A fitted model's guesses for known or invented materials:

compound, symmetry, system, theory, remark, result
In0.125Al0.375Ga0.5N/Cd0.1875Zn0.8125O heterojunction on a (0001) In0.0625Ga0.9375N substrate, -, -, ML-HSE06 with spin–orbit coupling, this method failed a lab check, hole barrier from the first layer into the second -0.28 eV
monoclinic B4C(010) with a hexagonal PtSn(10-11) overlayer, -, -, ML-r2SCAN+rVV10 with HSE06 band edges, this method failed a lab check, electron barrier 2.44 eV
a-Bi68In24As8 (at.%), -, -, ML-r2SCAN+rVV10, a learned potential made the glass, Young's modulus 30.3 GPa
AuGeTe, Pca21, -, ML-r2SCAN+rVV10, -, shear modulus 26.0 GPa
Mn2RhSn, I4mm, -, ML-r²SCAN, -, predicted band gap 0.00 eV
Ba0.5Pb0.5Zr0.5Ti0.5O3/K0.5Na0.5SbO3 heterojunction on a (001) BaSnO3 substrate, -, -, an ML model of a dielectric-dependent hybrid with spin–orbit coupling, this method failed a lab check, electron barrier from the first layer into the second -2.69 eV
C17H12Br2N4O2S, P-1, (121)-oriented surface, ML-r2SCAN+U+rVV10, -, ionization energy 5.74 eV
InAs/Al0.25Ga0.75As0.0625Sb0.9375 on GaP0.3125Sb0.6875(001), -, -, ML-HSE06 with spin–orbit coupling, this method failed a lab check, electron barrier from the first layer into the second 1.11 eV
Cs2Zn(H2Ni2O7)2·2H2O, P-1, -, ML-HSE06, -, electronic permittivity 3.50
CuBe2InS4, I-42m, substitutional tin on the indium site (Sn_{In}), ML-HSE06, further charges may be stable, transition level above valence band (+1/0) 1.68 eV
LiCu3Cd6Ga4S14, C2, -, ML-r²SCAN, -, shear modulus 24.4 GPa
Ru, P63/mmc, dilute Mn solute, ML-r²SCAN, -, heat of solution from its element 0.14 eV
BaSnO3/LaScO3 heterojunction on a (001) GdScO3 substrate, -, -, an ML model of a dielectric-dependent hybrid with spin–orbit coupling, this method failed a lab check, hole barrier from the first layer into the second -0.76 eV
"largely disordered Tl gate on a-HfO2, with 2 O/nm² at the interface", -, -, ML-r²SCAN, a learned potential made the glass, unrelaxed work of separation 1.64 J/m²
V2F5, Ibam, (110)-oriented surface, ML-r²SCAN, -, work function 4.91 eV
C5H8N2O5, P-1, at T = 300 K, ML-r²SCAN, -, isotopically pure lattice thermal conductivity 1.89 W/(m K)
hexagonal Li3As(0001) with a hexagonal TiB2(10-11) overlayer, -, -, ML-r2SCAN+rVV10 with HSE06 band edges, this method failed a lab check, electron barrier 0.00 eV
amorphous Ca0.6Ta0.4O1.6 on 4H-SiC, -, -, ML-r2SCAN with hybrid band edges, a learned potential made the glass; this method failed a lab check, electron barrier 0.16 eV
melt-quenched amorphous Si34P25Se11S30 (at.%), -, -, an ML model of a learned potential, -, density 2.35 g/cm³
CdSb2Se2S2, Pnma, (102)-oriented surface, ML-r²SCAN, -, surface energy 0.23 J/m2
Ba3O(OH)4, Cmce, -, ML-r2SCAN+D4, -, static permittivity 17.9
melt-quenched amorphous La21Ta4C75 (at.%), -, -, ML-r²SCAN, a learned potential made the glass; the modulus is about 15% above a fully relaxed glass's, Young's modulus 88 GPa
Al0.9375Ga0.0625As0.875P0.125/In0.6875Al0.3125P heterojunction on a (001) InP substrate, -, -, ML-HSE06 with spin–orbit coupling, this method failed a lab check, hole barrier from the first layer into the second 0.15 eV
Al with Zn in solid solution (500 K), -, -, ML-r²SCAN, -, free energy of segregation to grain boundaries -0.16 eV
P-31m SrSb2O6(10-11) on Cmce BaSiN2(010), -, -, ML-r2SCAN+rVV10 with HSE06 band edges, -, valence offset (film less substrate) -3.97 eV
NiSc2O4, I4_1/amd, oxygen vacancy (V_{O}), ML-HSE06, further charges may be stable, transition level above valence band (+1/0) 2.83 eV
Y2NiMg2, P6_3/mmc, -, ML-r²SCAN, -, plasma frequency 3.43 eV
MnRh2S4, Fd-3m, "neutral sulfur vacancy (V_{S}), S-rich conditions", ML-HSE06, -, defect formation energy 3.13 eV
ilmenite-type calcium stannate, -, substitutional copper on the calcium site (Cu_{Ca}), ML-r2SCAN with HSE06 band edges, further charges may be stable, transition level above valence band (0/-1) 3.58 eV
a-SiO2/a-HfO2 (oxide layer: 75% Li + 25% Sc), -, -, ML-r²SCAN, a learned potential made the glass; this method failed a lab check; the HfO2 is largely crystalline, threshold shift -0.715 V
AcAgOSe, P4/nmm, -, ML-r²SCAN, -, hole mass 0.75 m_e
Y10IrNi3, P6_3/mmc, "Ni–Y antisite pair, charge: 0", ML-r²SCAN, -, energy to exchange two nearby atoms 2.66 eV